Estimates for ideal, clean interfaces

ZrN(100) on Nb2B3(010) by surrogate r2SCAN+rVV10 → work of separation per unit area 5.26 J/m²
C2/c Cu6Sn5(001) on Pm-3m NdHg(100) by surrogate r2SCAN+rVV10 → work of separation per unit area 2.59 J/m²